compound  space group  functional  remark  result
Al3MnYZr  #186  ML-r2SCAN meta-GGA  -  shear modulus 77 GPa
indium phosphide with a Ti0.6Ga0.4O1.8 overlayer  -  ML-r2SCAN with hybrid band edges  a learned potential made the glass; this method failed a lab check  electron barrier 1.56 eV